melt-quenched amorphous Zr<sub>0.7</sub>Bi<sub>0.18</sub>La<sub>0.12</sub>O<sub>x</sub> | ML-r2SCAN with HSE06's shift (remark: a learned potential made the glass; this method failed a lab check) | predicted optical band gap (Tauc): 4.19 eV
melt-quenched amorphous Ta<sub>0.71</sub>Ti<sub>0.18</sub>Ba<sub>0.11</sub>O<sub>x</sub> | ML-r2SCAN with HSE06's shift (remark: a learned potential made the glass; this method failed a lab check) | predicted optical band gap (Tauc): 4.45 eV
melt-quenched amorphous Ti<sub>0.53</sub>La<sub>0.27</sub>Te<sub>0.2</sub>O<sub>x</sub> | ML-r2SCAN with HSE06's shift (remark: a learned potential made the glass; this method failed a lab check) | predicted optical band gap (Tauc): 3.91 eV
amorphous Si41Ge21Te38 | ML-r2SCAN with HSE06's shift (remark: a learned potential made the glass; this method failed a lab check) | predicted optical band gap (Tauc): 0.75 eV
melt-quenched amorphous LaHfO<sub>x</sub> (La:Hf = 87:13) | ML-r2SCAN with HSE06's shift (remark: a learned potential made the glass; this method failed a lab check) | predicted optical band gap (Tauc): 4.99 eV
amorphous Co64Lu36 oxide | ML-r2SCAN with HSE06's shift (remark: a learned potential made the glass; this method failed a lab check) | predicted optical band gap (Tauc): 3.82 eV
amorphous Ge42Se44Te14 | ML-r2SCAN with HSE06's shift (remark: a learned potential made the glass; this method failed a lab check) | predicted optical band gap (Tauc): 0.90 eV
amorphous Ge43Si38Ti19 oxide | ML-r2SCAN with HSE06's shift (remark: a learned potential made the glass; this method failed a lab check) | predicted optical band gap (Tauc): 5.01 eV
melt-quenched amorphous Cu–Se (22 at.% Cu and 78 at.% Se) | ML-r2SCAN with HSE06's shift (remark: a learned potential made the glass; this method failed a lab check) | predicted optical band gap (Tauc): 1.23 eV
melt-quenched amorphous Ge–Te–S (19 at.% Ge, 51 at.% Te and 30 at.% S) | ML-r2SCAN with HSE06's shift (remark: a learned potential made the glass; this method failed a lab check) | predicted optical band gap (Tauc): 0.85 eV
amorphous Ti69Zn16Nb15 oxide | ML-r2SCAN with HSE06's shift (remark: a learned potential made the glass; this method failed a lab check) | predicted optical band gap (Tauc): 4.05 eV
melt-quenched amorphous Ga–Ge–S (11 at.% Ga, 24 at.% Ge and 65 at.% S) | ML-r2SCAN with HSE06's shift (remark: a learned potential made the glass; this method failed a lab check) | predicted optical band gap (Tauc): 2.29 eV